{"formula": "rhombohedral Cu3SnUS6", "sg": "R-3c", "case": "at 300 K", "xc": "ML-r2SCAN+rVV10", "tunnelling percent of conductivity": 14.1}
{"formula": "Y2VAuCo", "sg": "P4/mmm", "xc": "ML-r2SCAN", "density [g/cm³]": 7.86}
{"formula": "MgBe3Ag2Al18", "sg": "Pmma", "xc": "ML-r2SCAN", "magnetic moment [μB/atom]": 0.000}
{"formula": "trigonal LiPb2", "sg": "P-3m1", "xc": "ML-r2SCAN", "mean phonon frequency [cm-1]": 103}
{"formula": "monoclinic LaScC2", "sg": "P2_1/m", "xc": "ML-r2SCAN", "elastic constant (C13) [GPa]": 60}
{"formula": "Ca3Pd2As3", "sg": "Cmcm", "xc": "ML-r2SCAN+rVV10", "rms Fermi velocity [×10⁵ m/s]": 4.53}
{"formula": "Ba3U3Co3SiTe11", "sg": "Cmcm", "xc": "ML-r2SCAN", "states at Fermi level with spin-orbit coupling [per eV per atom]": 0.313}
{"formula": "monoclinic Sr2InVO6", "sg": "C2/m", "xc": "ML-r2SCAN+U and HSE06", "refractive index": 2.21}